Estimates from a network trained on simulations:

ML-r²SCAN predicts that Cs2HgO2 [P21/c] has a Pugh's ratio B/G of 2.7.
ML-r²SCAN predicts that the Nb-Mo compound NbMo7 [P4/mmm] has a Pugh's ratio B/G of 2.2.
ML-r²SCAN gives the Mg-Pd-Al compound Mg2Pd3Al [Cmmm] a Pugh's ratio B/G of 3.3.
ML-r²SCAN+U gives Mg3Ca3Si2Ge4O18 [P3] a Pugh's ratio B/G of 2.2.
ML-r²SCAN+U predicts that magnesium thallium nickel oxide (MgTl2Ni3O8) [R-3m] has a Pugh's ratio B/G of 3.4.
ML-r²SCAN+rVV10 predicts that cesium thallium iodide (CsTlI4) [P212121] has a Pugh's ratio B/G of 2.2.
ML-r²SCAN gives AuMg11Ag [C2/m] a Pugh's ratio B/G of 2.0.
ML-r²SCAN predicts that the Ca-La-Ga compound CaLa4Ga5 [P4/mmm] has a Pugh's ratio B/G of 1.9.
ML-r²SCAN predicts that the Y-Sc-Mg-Pt compound YSc2MgPt2 [P4/mbm] has a Pugh's ratio B/G of 4.1.
ML-r²SCAN gives Pt4Pd8Cu3Ga3Se24 [F-43m] a Pugh's ratio B/G of 3.6.
ML-r²SCAN predicts that the Sc-Au-Mg compound ScAu2Mg2 [Immm] has a Pugh's ratio B/G of 2.8.
ML-r²SCAN predicts that the Zr-Ti-Zn compound Zr12TiZn3 [P4/mmm] has a Pugh's ratio B/G of 2.2.
ML-r²SCAN predicts that Rh5Si3 [Cmmm] has a Pugh's ratio B/G of 2.8.
ML-r²SCAN predicts that Ca2Sr3Ge2N6 [C2/c] has a Pugh's ratio B/G of 2.0.
ML-r²SCAN predicts that the Sc-Ir-Cu-Ga compound Sc2Ir3CuGa4 [P-4m2] has a Pugh's ratio B/G of 5.9.
ML-r²SCAN predicts that Mn2Te3 [C2/m] has a Pugh's ratio B/G of 2.0.
ML-r²SCAN predicts that In2CdGeN4 [I-42m] has a Pugh's ratio B/G of 2.3.
ML-r²SCAN+rVV10 predicts that potassium samarium sulfide (KSmS2) [P63/mmc] has a Pugh's ratio B/G of 1.6.
ML-r²SCAN gives palladium copper germanide (Pd6Cu5Ge) [Cmmm] a Pugh's ratio B/G of 3.4.
ML-r²SCAN predicts that lanthanum platinum iridium phosphide (La2PtIr4P3) [P-4m2] has a Pugh's ratio B/G of 2.6.
ML-r²SCAN predicts that cobalt platinum antimonide (CoPtSb) [F-43m] has a Pugh's ratio B/G of 4.0.
ML-r²SCAN gives magnesium hafnium zirconium germanide (MgHfZrGe) [P4mm] a Pugh's ratio B/G of 2.1.
ML-r²SCAN predicts that Nb3C [Cmcm] has a Pugh's ratio B/G of 2.1.
ML-r²SCAN gives the Nd-Cd compound NdCd [Fmmm] a Pugh's ratio B/G of 2.6.
ML-r²SCAN gives ScAgAu6 [C2/m] a Pugh's ratio B/G of 4.8.
ML-r²SCAN gives SrAg2In2 [C2/m] a Pugh's ratio B/G of 3.4.
ML-r²SCAN gives Fr2RbBiF6 [Fm-3m] a Pugh's ratio B/G of 3.1.
ML-r²SCAN gives Sr2TiZn5Ni3Ag [P-6m2] a Pugh's ratio B/G of 2.8.
ML-r²SCAN gives Ti5Zr2Pt [I41md] a Pugh's ratio B/G of 2.6.
ML-r²SCAN predicts that ScCuBe4 [Cmmm] has a Pugh's ratio B/G of 1.22.
ML-r²SCAN+rVV10 gives barium arsenide (Ba4As3) [Pbam] a Pugh's ratio B/G of 1.9.
ML-r²SCAN+rVV10 gives H11C11NO2 [R-3m] a Pugh's ratio B/G of 2.5.